Estimates for ideal, clean interfaces

[ML-r2SCAN+rVV10] tetragonal diplatinum silicide (100) grown on emplectite BiCuS2 (001) (remark: this method failed a lab check: work of separation): work of separation per unit area = 1.35 J/m2
[ML-r2SCAN+rVV10] Fm-3m Co(111) on R-3m PtCoO2(0001): work of separation per unit area = 5.65 J/m2
[ML-r2SCAN+rVV10] cubic MgPd (111) grown on orthorhombic calcium titanate (010) (remark: this method failed a lab check: work of separation): work of separation per unit area = 1.71 J/m2
[ML-r2SCAN+rVV10] Fm-3m LaMg3(100) on Fm-3m HoS(100): work of separation per unit area = 1.38 J/m2
[ML-r2SCAN+rVV10] orthorhombic nickel monosilicide (111) grown on cubic lanthanum monosulfide (100): work of separation per unit area = 2.11 J/m2
[ML-r2SCAN+rVV10] FeB-type zirconium monogermanide (110) grown on CrSi2-type tantalum digermanide (10-10): work of separation per unit area = 2.48 J/m2
[ML-r2SCAN+rVV10] face-centered cubic lead (111) grown on orthorhombic potassium aurate (011) (remark: this method failed a lab check: work of separation): work of separation per unit area = 0.58 J/m2
[ML-r2SCAN+rVV10] NaCl-type gadolinium antimonide (100) grown on marcasite-type nickel diantimonide (110): work of separation per unit area = 1.54 J/m2